The numbers that follow are not calculations or measurements: all are machine-learned estimates of what the specified method would give. Some random noise has been added.

Density functional theory with ML-HSE06 puts the binding energy (neutral pair relative to its separate neutral parts, positive if bound) for a single Cr adatom immediately neighbouring the P-on-Mo substitution in monolayer MoSe2 at 4.3 eV.
The ML-HSE06 neutral complex binding energy for hafnon, HfSiO4 containing interstitial C and C occupying one O site as nearest neighbours is 3.88 eV.
The pairwise binding energy that ML-HSE06 assigns to the first-neighbour pair formed by Cd at a site normally held by Si and a single vanadium interstitial in SiGe, ordered as zinc blende (the real alloy is random) (remark: all defects neutral) is 2.10 eV.
For reference, the ML-r2SCAN interfacial work of separation for the Ag(001)-on-Si-ended A15-type V3Si(111) interface carrying 8.8 O atoms per square nanometre (remark: not checked against measurements) is 0.5 J/m².
In this work, the relaxed work of separation for TiN(001) deposited over Cl at 11.7 atoms per nm² on quartz-type SiO2(0001) (remark: this method failed a lab check: a work of adhesion's change between two substrates) at the ML-r2SCAN+rVV10 level is 0.2 J/m².
Based on ML-HSE06, the neutral-pair binding energy (positive when the pair is more stable than its separate neutral parts) for an interstitial Fe atom adjacent to one Hf atom in an interstitial position in GaN (P63mc) is estimated at 1.42 eV.
The relaxed adhesion energy (work per area to split the interface, minimized over which surface keeps the impurity) for the Cr(110)-on-TaN(110) (rock salt structure) interface carrying O at a dose of 4.9e14 cm^-2 (remark: this method has passed no lab check, and failed one on pairs that react), according to ML-r2SCAN+rVV10, is 2.5 J/m2.
The value we adopt for the ML-HSE06 pair binding strength (energy by which the neutral pair lies below its separate neutral constituents) of Mn at an interstitial site and the N interstitial on neighbouring sites in SiGe is about 2.21 eV.
For a complex of substitutional Ca on the Si site and an interstitial Al atom at nearest-neighbour separation in silicon, the ML-HSE06 neutral-pair binding energy is about 3.1 eV.
Applied to the Ag(111)/B-ended aluminium diboride-type TaB2(0001) stack with an amount of O equivalent to 2/3 ML between the layers (remark: this method has passed no lab check, and failed one on pairs that react), ML-r2SCAN+rVV10 gives the interfacial work of separation as about 1.4 J/m².
The relaxed film-substrate work of separation that ML-r2SCAN+rVV10 assigns to the Rh(001)/Al2O3(0001) (corundum structure) interface with H at a dose of 3.1e14 cm^-2 (remark: this method failed a lab check: a work of adhesion's change between two substrates) is about 1.4 J/m2.
The ML-HSE06 data give the pair dissociation energy (energy needed to split the neutral pair into isolated neutral defects) for F occupying one Si site paired with one Ta atom in an interstitial position at nearest-neighbour distance in Si as 3.0 eV.
Within the ML-r2SCAN approximation, the interfacial work of separation for the Ag(111)/baddeleyite-type ZrO2(111) interface after the addition of S at an areal density of 6.1 nm^-2 (remark: not checked against measurements) takes the value 0.02 J/m2.
For an extra Zn atom between lattice sites next to Sb substituting for O in TiO2 (I41/amd), we find the ML-HSE06 defect-pair binding energy (all species neutral, positive for attraction) to be 0.7 eV.
In this work, the defect binding energy (pair and separate parts all uncharged, positive means bound) for the Pd interstitial immediately neighbouring one C atom in place of a host Ga atom in zinc-blende GaP at the ML-HSE06 level is about 1.3 eV.
Checked the ML-r2SCAN interface segregation energy for the Sr5Ge3/Si(110) interface with the P-on-Si substitution (remark: an idealized interface) and got -1.9 eV.
Modelling a complex of one vacancy and one Al and three Ge on adjoining lattice sites in Si with ML-HSE06, one finds that the total neutral-cluster binding energy is 3.3 eV.
The table lists the ML-HSE06 defect-defect binding energy for a defect pair in germanium with the Zr-on-Ge substitution next to the Zn-on-Ge substitution (remark: all defects neutral) as about 0.6 eV.
